formula, theory, remark, electron barrier from the first layer into the second [eV]
"Ca0.5Pb0.5Zr0.5Hf0.5O3/SrTi0.25Zr0.75O3, (001) orientation, at the in-plane lattice constant of BaSnO3", an ML model of a dielectric-dependent hybrid with spin–orbit coupling, this method failed a lab check, -0.99
"Hg0.0625Zn0.1875Mg0.75S0.625Te0.375/GaSb0.5625As0.4375, (001) orientation, at the in-plane lattice constant of InP", ML-HSE06 with spin–orbit coupling, this method failed a lab check, -0.31